Machine-learning estimates, not calculations

P6/mmm YSi2(11-20) on Pm-3m CoAl(100) by estimated r²SCAN+rVV10 → ideal work of separation 4.87 J/m^2
monoclinic MoTe2(001)/cubic NbO(100) by estimated r²SCAN+rVV10 → ideal work of separation 1.54 J/m^2
CuZn(110) on NaTaO3(001) by estimated r²SCAN+rVV10 (remark: this method failed a lab check: a work of adhesion's change between two substrates) → ideal work of separation 0.78 J/m^2
cubic HfRu(100)/orthorhombic Cu3Sn(100) by estimated r²SCAN+rVV10 → ideal work of separation 3.38 J/m^2
TiO2(100) [P42/mnm]/rhombohedral AlF3(10-11) by estimated r²SCAN+rVV10 → ideal work of separation 1.2 J/m^2
hexagonal AuSn(10-10)/orthorhombic Sn2S3(001) by estimated r²SCAN+rVV10 (remark: this method failed a lab check: work of separation) → ideal work of separation 0.38 J/m^2
tetragonal CuAlS2(101)/cubic ZnSe(110) by estimated r²SCAN+rVV10 → ideal work of separation 0.7 J/m^2
cubic CoSi(111)/trigonal SrSb2O6(11-20) by estimated r²SCAN+rVV10 (remark: this method failed a lab check: work of separation) → ideal work of separation 2.4 J/m^2